Estimated by a model fitted to DFT

compound	space group	case	functional	remark	result
silicon	-	As_Si-Co_i pair	ML-estimated DFT-HSE06	shallow levels aren't counted	E(1+/0) - E_VBM 0.85 eV
alpha-quartz silica	-	Ga_Si-H_i pair	ML-DFT-HSE06	shallow levels aren't counted	E(0/2-) - E_VBM 6.44 eV
monoclinic hafnia	P21/c	La_Hf-O_Hf pair	ML-DFT-HSE06	shallow levels aren't counted	E(1+/0) - E_VBM 1.2 eV
corundum (aluminum oxide)	-	Se_O-C_i pair	surrogate DFT-HSE06	shallow levels aren't counted	E(0/1-) - E_VBM 5.3 eV